At the ML-r²SCAN+rVV10 level, amorphous Hf oxynitride with 52% N (remark: a learned potential made the glass) shows a Young's modulus of 167 GPa.

At the ML-r²SCAN+U+rVV10 level, tetragonal NbNi₃O₆ (P-4, No. 81) shows a formation energy of -1.7 eV per atom.

At the ML-r²SCAN+U level, the monoclinic TcCrF₆(1 1 0) surface (C2/m, No. 12) (from the bulk band edges) shows an ionization potential of 7.1 eV.

At the ML-r2SCAN meta-GGA level, the cubic AlInCu₂F₆(1 1 1) surface (Fm-3m, No. 225) shows an ionization potential of 5.2 eV.

According to ML-r²SCAN+rVV10, cubic MgAu (100) on a monoclinic La₂Si₂O₇ (011) substrate (remark: this method failed a lab check) has a work of separation of 1.0 J/m².

At the ML-r²SCAN+rVV10 with HSE06 band edges level, tetragonal CaMoO₄ (001) contacted by hexagonal LaGa₂ (0001) (remark: this method failed a lab check) shows an electron barrier of 0.3 eV.

According to ML-r²SCAN+rVV10 with HSE06 band edges, orthorhombic TlI (010) contacted by tetragonal Sr₂Nb₅O₉ (001) (remark: this method failed a lab check) has an electron barrier of -0.1 eV.

At the ML model of the study of adsorption in HSE06 (starting from r²SCAN's structures) level, the monoclinic TeS₄O₁₄(1 0 0) surface (P2₁/c, No. 14) shows an adsorption energy of OH by HSE06 of 2.3 eV.

At the ML-r2SCAN meta-GGA level, monoclinic NbGdO₄ (C2/c, No. 15) shows a shear modulus of 63 GPa.

According to ML-r2SCAN meta-GGA, orthorhombic AlNiTm (Pnma, No. 62) has a formation energy of -0.7 eV per atom.

At the ML-r2SCAN meta-GGA level, the tetragonal Co₅FeB₄(1 1 0) surface (P4/mmm, No. 123) shows an adsorption energy of O by r2SCAN of -1.0 eV.

At the ML-r2SCAN meta-GGA level, a-Al₀.₄₅Si₀.₃₈Ta₀.₁Y₀.₀₇O₁.₇₉ (remark: a learned potential made the glass) shows a predicted gap with tail states of 4.1 eV.